Estimates, from a fitted model

For each compound: ML-estimated Poisson's ratio ν; ML-estimated volume per atom [Å³/atom]; ML-estimated heat conductivity [W/(cm K)]; ML-estimated T_m [kelvins]; ML-estimated Debye temperature [K]
Mg0.9Mn0.1F2, 0.28, 11.19, 0.075, 1400, 594
KCrI4, 0.28, 37.3, 0.0066, 740, 119
Bi2HoNbO7, 0.26, 14.01, 0.0096, 1600, 323
ZrN0.7735O0.1365, 0.26, 12.41, 0.301, 3000, 504
AlPdF5, 0.20, 12.10, 0.0426, 1000, 419
Sc2Se2.9S0.1 (Ia-3, cubic), 0.24, 23.6, 0.0220, 1700, 296
Si2Zr3F2N3, 0.26, 13.46, 0.143, 1800, 489
Mo5O3, 0.34, 11.99, 0.138, 1800, 427
Rb3FeH6, 0.27, 17.56, 0.0129, 680, 215
Cu2Ga0.12Ge0.88Se3, 0.27, 21.7, 0.0158, 1000, 241
Cu2.91Ag0.09VSe4, 0.26, 21.7, 0.0298, 1200, 233
TmV2, 0.35, 18.61, 0.093, 1500, 210
Mg2.97Y0.03Sb2, 0.33, 26.3, 0.0158, 1300, 226
Mg3Sb0.995Sc0.0995Bi0.8955Te0.01, 0.34, 26.2, 0.0120, 1200, 200
Si2P2O, 0.21, 18.23, 0.112, 1500, 448
TaBr4.75Cl0.25, 0.25, 31.3, 0.0066, 530, 111
TaTiV, 0.36, 16.69, 0.155, 1900, 243
Cl5RbTc, 0.28, 27.4, 0.0090, 660, 158
KHg2Sn2, 0.36, 28.8, 0.209, 620, 136
MoNbB (Im-3m, cubic), 0.24, 12.71, 0.486, 2700, 575
P5Ti2, 0.21, 14.93, 0.094, 1400, 585
Nb0.85Y0.15C0.964, 0.21, 11.70, 0.240, 3100, 721
Ti4HfB4O, 0.18, 10.93, 0.374, 2800, 714
YRhAl2, 0.29, 18.28, 0.212, 1700, 352
K12Pr4Mo2Ir3O24, 0.30, 16.06, 0.0133, 1400, 306
K3FeF6, 0.30, 16.42, 0.0213, 1100, 327
Ti3Si0.32Ge0.68C2, 0.20, 12.18, 0.330, 2500, 729
K1.6Rb0.4O, 0.30, 22.0, 0.0170, 960, 266
DyFe2.46Al0.54, 0.27, 16.05, 0.070, 1400, 322